Estimates, from a fitted model

Columns: ML-estimated coefficient of thermal conductivity [W/(cm K)]; ML-estimated coefficient of linear thermal expansion [10⁻⁶/K]; ML-estimated atomic volume [Å³]
CdI 0.0074 38 34
Co2Ti2S2O11 0.025 9 12.0
CeAg4Sb12 0.020 16 27
Zr₃Pd₃Sb₄ 0.030 12 20
Fe(NiSe)₂ (#139) 0.09 16 15.6
Cs2Zn3Se4 0.008 22 29
GdBiS 0.11 15 26
Ba₈Ca₄Sn₃Ge₃ 0.0066 17 37
Lu₃Rh₅O₁₂ 0.066 7.2 11.4
MgSi0.99Ge0.01N2Yb0.02O0.03 0.18 4.3 10.8
ZrPtSb 0.050 11 19.4
KDy(WO₄)₂ 0.029 10 13.2
Nd₃Sb₄Au₃ 0.016 14 25
Gd1.41Y0.59O3 0.050 9 15.5
Ti3Pt3P4 0.048 10 14.9
CH2TlO 0.016 26 13.6
CuAlPd2 0.8 13 13.6
RuGe₂ 0.061 10 15.3
Ca2.93Ce3Al2Fe0.07H0.28O12 0.037 9 12.7
NiS₀.₃O₀.₇ 0.10 12 10.6
CdH4MoO6 0.015 18 11.3
TeO₅ (#5) 0.048 28 14.9
Sn₀.₃Ge₂.₇B₃.₇₁Sb₀.₂₂ (#227) 0.17 6.2 13.4
RbAg₂I₃ 0.0016 35 38
HgS₂O₆F₂ 0.012 22 14.4
Ba₂AlInSe₅ 0.0066 12 30
Sn₂SeS 0.012 15 25